Surrogate-model predictions:

crystal  symmetry  system  theory  remark  result
ZnSb₂(010)  Pna2₁  from the bulk band edges  ML-HSE06 hybrid DFT  -  ionization potential 4.78 eV
melt-quenched amorphous Si–Al–K–O (26.1 at.% Si, 7.2 at.% Al, 2.5 at.% K and 64.2 at.% O)  -  -  ML-r2SCAN+rVV10  a learned potential made the glass  formation energy -2.99 eV/atom
amorphous Al58As42 oxynitride with 5% N  -  -  ML-r2SCAN meta-GGA  a learned potential made the glass  formation energy -2.55 eV/atom
Al₅Ag₇Sr(100)  Imm2  -  an ML model of the study of adsorption in HSE06+D4 (starting from r2SCAN's structures)  -  adsorption energy of Cl by HSE06+D4 -2.03 eV
VIr/Si(111), with interfacial Ca  -  -  ML-r2SCAN with HSE06 band edges  this method failed a lab check  electron barrier 0.49 eV
Ta₁₀B₁₀Sb(010)  Cmmm  -  ML-r2SCAN+rVV10  -  surface energy 0.93 J/m2
PtBaSeO₆  C2  -  ML-r2SCAN meta-GGA  -  electronic permittivity 4.31
ReSi/ZrO₂ gate stack, interfacial oxygen 4.5 nm⁻²  -  -  ML-r2SCAN meta-GGA  a learned potential made the glass  unrelaxed work of separation 3.16 J/m²
Y₈C₃OSe₄  R3̄m  -  ML-GGA-PBEsol  -  formation energy -1.56 eV/atom
nickel containing dissolved rhodium at 750 kelvin  -  -  ML-r2SCAN meta-GGA  -  free energy of segregation to grain boundaries -0.24 eV
BaPr2Te2F4  I4/mmm  -  ML-r2SCAN meta-GGA  -  mean lattice thermal conductivity with one isotope of each element at 300 K by the Boltzmann equation in r2SCAN 2.85 W/(m K)
MgFeW2N4  P-3m1  (01-12) surface  ML-r2SCAN meta-GGA  -  adsorption energy of N by r2SCAN -0.73 eV
melt-quenched amorphous Si–Zr–Al–Ca–O–N (28.8 at.% Si, 4.1 at.% Zr, 3 at.% Al, 1.1 at.% Ca, 46.7 at.% O and 16.4 at.% N)  -  -  ML-r2SCAN meta-GGA  a learned potential made the glass  static dielectric constant 6.81
Fe in Ta at 450 K  -  -  ML-r2SCAN meta-GGA  -  free energy of segregation to grain boundaries -0.92 eV
RuNiCaS₆  C2  calculated at 300 K  ML-r2SCAN+U  -  isotopically pure lattice thermal conductivity 3.06 W/(m K)
ZnCdI₄  P4̄3n  -  ML-DD-r2SCANH with spin-orbit coupling  -  estimated band gap 4.37 eV
Zr₂ScAgTe₆  P312  -  ML-HSE06 hybrid DFT  -  electronic permittivity 13.3
cobalt containing dissolved selenium at 800 kelvin  -  -  ML-r2SCAN meta-GGA  -  free energy of segregation to grain boundaries -0.76 eV
AlAs/InP heterojunction (substrate: InP(110))  -  -  ML-HSE06 + spin-orbit coupling  this method failed a lab check  hole barrier from the first layer into the second 0.06 eV
C₁₄H₁₄Ag₂I₂N₄  P2/c  -  ML-r2SCAN+rVV10  -  hole mass 3.18 m_e
melt-quenched amorphous GeAsSe (atomic ratio Ge:As:Se = 45:31:24)  -  -  ML-r2SCAN+rVV10  a learned potential made the glass  density 4.92 g/cm³
β-Al0.5In0.25Ga1.25O3/β-Al1.25In0.5Ga0.25O3 on β-Al0.75In0.25GaO3(010)  -  -  an ML model of a dielectric-dependent hybrid + spin-orbit coupling  this method failed a lab check  hole barrier from the first layer into the second 0.24 eV
ZnMgSe₂  Cm  Al replacing Zn (Al_{Zn})  ML-r2SCAN+rVV10 with HSE06 band edges  further charges may be stable  transition level above valence band (+1/0) 2.95 eV
Be₃La₈O₁₆  P1̄  -  ML-r2SCAN meta-GGA  -  electron effective mass 4.2 m_e
Ba6YAl(BO3)6  R-3  -  ML-r2SCANh  -  static dielectric constant 10.9
FeAs₄  C2/c  -  ML-r2SCAN+rVV10  -  hole mass 0.98 m_e
Ta2W5  I4/mmm  W and Ta on each other's sites, charge: 0  ML-r2SCAN meta-GGA  -  energy to exchange two nearby atoms 0.14 eV
orthorhombic SrSnO₃(010) deposited on rhombohedral La₂GeI₂(0001)  -  -  ML-r2SCAN+rVV10 with HSE06 band edges  -  valence offset (film less substrate) -1.55 eV
Cr₆La₂Ca₃  R3̄m  -  ML-r2SCAN+rVV10  -  estimated band gap 0.00 eV
AlSr₂LiAs₂Se  P2/m  -  ML-r2SCAN meta-GGA  without LO-TO splitting  highest zone-center phonon 420 cm-1
FeMnCu₄O₆  Cm  -  ML-r2SCAN+U  -  electron effective mass 3.7 m_e
Nd₃LaO₆  C2  paired La-on-Nd and Nd-on-La antisites, charge: 0  ML-r2SCAN meta-GGA  -  energy to exchange two nearby atoms -0.17 eV